Estimates, from a fitted model

Columns: ML-estimated dielectric constant; ML-estimated band gap [eV]; ML-estimated highest phonon frequency ω_max [cm-1]; ML-estimated Debye temperature θ_D [kelvins]; ML-estimated total thermal conductivity [W/(m K)]
Sr₄RuO₆ is 14.3 1.14 595 380 2.59
Pr₀.₁Fe₂.₄₈Ga₀.₂₃O₄ is 20.1 2.14 707 550 6.5
La₁₂SiO₂₀ is 21.1 5.46 739 370 2.11
Ba₃Nb₂CuO₉ is 35.0 2.52 800 400 2.17
YGeTaO₆ is 18.8 4.50 854 500 3.87
MnAl₃SiBO₉ is 6.7 6.11 1216 680 3.82
Sr₂GdTaO₆ is 28.4 4.66 779 410 2.50
LuBaB₅O₁₀ is 7.6 5.58 1535 430 2.89
CsSmSe₂ is 11.4 2.89 171 200 1.53
Sr₃MgSb₂O₉ is 16.3 4.34 794 470 2.72
CsP₃(SeO₆)₂ is 8.9 4.80 1171 310 1.84
HFe(SiO₃)₂ is 8.2 2.99 1914 560 5.8
SrHf₀.₃₈Ti₀.₆₂O₃ is 86 3.36 801 490 4.93
Rb₃YbI₆ is 6.0 2.44 144 110 0.63
NdYO₃ is 21.9 5.39 607 450 2.53
Gd4Pd2O9 is 15.7 1.12 592 360 4.82
HoH₂BrS₂ is 9.8 3.43 1866 220 1.52
NdSm₂TaGeO₉ is 20.8 4.42 843 420 1.28
BaTiGeO₅ is 30.3 3.42 904 420 2.09
LiTiBiO₄ is 48.5 3.21 832 370 1.47
Fe0.69Ti0.23O is 22.1 0.93 599 470 3.72
NdEr₃S₆ is 17.4 2.31 343 280 1.52
Ca₄Nd₃ScO₁₀ (Cm) is 21.3 5.13 648 460 1.41
BeAlGeO₄(OH) is 7.1 6.38 1773 710 6.5